Estimated by a model fitted to DFT

According to surrogate r2SCAN+rVV10, Ni (111) on TaB (111) (remark: this method has passed no lab check, and failed one on pairs that react) has a W_sep of 4.72 J m⁻².
At the surrogate r2SCAN+rVV10 level, P-3m1 Ag2F(10-10) on Cmcm ZrSi2(010) shows a W_sep of 2.87 J m⁻².
At the surrogate r2SCAN+rVV10 level, Cmcm ZrGe2(010) on R-3m KTbS2(10-11) (remark: this method failed a lab check: work of separation) shows a W_sep of 0.98 J m⁻².
According to surrogate r2SCAN+rVV10, fcc Al (111) on top of rhombohedral KLaO2 (0001) (remark: this method failed a lab check: work of separation) has a W_sep of 0.33 J m⁻².
According to surrogate r2SCAN+rVV10, antifluorite Ir2P (111) on top of trigonal PtSe2 (0001) has a W_sep of 1.79 J m⁻².
According to surrogate r2SCAN+rVV10, monoclinic TaSe3 (10-1) on top of orthorhombic Cu2GeTe3 (101) has a W_sep of 0.33 J m⁻².
According to surrogate r2SCAN+rVV10, fcc Pt (111) on top of orthorhombic Ag2GeO3 (001) (remark: this method failed a lab check: work of separation) has a W_sep of 2.05 J m⁻².
According to surrogate r2SCAN+rVV10, InSe (0001) (P6_3/mmc) on top of cubic K2O (111) has a W_sep of 0.27 J m⁻².
At the surrogate r2SCAN+rVV10 level, I4/mmm Mn2Au(001) on Fm-3m ZrC(100) shows a W_sep of 3.56 J m⁻².
According to surrogate r2SCAN+rVV10, β-WP2 (021) on top of cubic TiC (100) has a W_sep of 1.63 J m⁻².
At the surrogate r2SCAN+rVV10 level, hexagonal NbN (10-11) on top of orthorhombic CaAg (001) shows a W_sep of 2.23 J m⁻².
According to surrogate r2SCAN+rVV10, I4/mmm SrGa4(103) on P42/m La2Pd2O5(100) (remark: this method failed a lab check: work of separation) has a W_sep of 1.28 J m⁻².
According to surrogate r2SCAN+rVV10, Heusler Co2MnSn (110) on top of orthorhombic AlO2H (100) (remark: this method failed a lab check: work of separation) has a W_sep of 0.69 J m⁻².
At the surrogate r2SCAN+rVV10 level, cubic ZrN (100) on top of orthorhombic BaSi2O5 (100) (remark: this method failed a lab check: work of separation) shows a W_sep of 0.52 J m⁻².
At the surrogate r2SCAN+rVV10 level, cubic LuPd (100) on top of tetragonal NbAs (101) shows a W_sep of 3.37 J m⁻².
According to surrogate r2SCAN+rVV10, orthorhombic Nb2B3 (010) on top of trigonal Si3N4 (10-10) (remark: this method failed a lab check: work of separation) has a W_sep of 3.49 J m⁻².
According to surrogate r2SCAN+rVV10, cubic ZrB12 (111) on top of cubic LuMg (111) has a W_sep of 5.07 J m⁻².
According to surrogate r2SCAN+rVV10, tetragonal TiSb2 (101) on top of MoSi2-type OsAl2 (001) (remark: this method failed a lab check: work of separation) has a W_sep of 1.86 J m⁻².
According to surrogate r2SCAN+rVV10, rhombohedral HgIn (10-14) on top of rock-salt PaN (100) has a W_sep of 1.65 J m⁻².
At the surrogate r2SCAN+rVV10 level, cubic LaRh2 (100) on top of orthorhombic CaAg (010) shows a W_sep of 2.13 J m⁻².
According to surrogate r2SCAN+rVV10, tetragonal ZrAl3 (001) on top of hexagonal Pt2Si3 (0001) has a W_sep of 3.16 J m⁻².
At the surrogate r2SCAN+rVV10 level, fcc Pt (111) on top of monoclinic Nb2Se (100) shows a W_sep of 3.26 J m⁻².
According to surrogate r2SCAN+rVV10, tetragonal Ti5Si4 (001) on top of rhombohedral CuGaO2 (01-12) (remark: this method failed a lab check: work of separation) has a W_sep of 1.68 J m⁻².
At the surrogate r2SCAN+rVV10 level, tetragonal ZrAl3 (101) on top of trigonal Ni2In3 (0001) shows a W_sep of 2.28 J m⁻².
According to surrogate r2SCAN+rVV10, cubic Fe4N (111) on top of tetragonal NbAs (101) has a W_sep of 3.78 J m⁻².
According to surrogate r2SCAN+rVV10, tetragonal ZrO2 (100) on top of rhombohedral MgTiO3 (01-12) has a W_sep of 2.16 J m⁻².
According to surrogate r2SCAN+rVV10, K (110) on ZnTiO3 (0001) (remark: this method failed a lab check: a work of adhesion's change between two substrates) has a W_sep of 1.04 J m⁻².
At the surrogate r2SCAN+rVV10 level, tetragonal BaWO4 (001) on top of tetragonal NdOBr (001) shows a W_sep of 0.55 J m⁻².
According to surrogate r2SCAN+rVV10, Cmc21 MoP2(010) on I-42d MgSiAs2(100) (remark: this method failed a lab check: work of separation) has a W_sep of 1.05 J m⁻².
At the surrogate r2SCAN+rVV10 level, C15 ScNi2 (110) on top of tetragonal CuInSe2 (110) (remark: this method failed a lab check: work of separation) shows a W_sep of 2.51 J m⁻².
According to surrogate r2SCAN+rVV10, trigonal MgBr2 (0001) on top of rhombohedral RbDyO2 (10-11) has a W_sep of 0.19 J m⁻².
At the surrogate r2SCAN+rVV10 level, AlB2-type YSi2 (10-11) on top of rhombohedral RbTbSe2 (0001) (remark: this method failed a lab check: work of separation) shows a W_sep of 0.32 J m⁻².